Estimates, from a fitted model

Each compound, then its ML-estimated elastic stiffness constant C44 [GPa]
magnesium copper tin telluride (MgCu2SnTe4) 26
Zn0.74Fe0.18Mg0.056Ni0.024Al1.99O4 140
Ge0.49Sn0.51 43
zinc germanide (Zn2Ge) 40
intermetallic Co0.2Zn0.8 50
intermetallic Hf3Sn 47
gallium iodide (GaI) 13
Fe0.7Cu0.3Al2O4 120